A fitted model's guesses.

With ML-hybrid DFT (HSE06), we obtain for MgGa5N6 in P31m a predicted bandgap energy of 0.00 eV.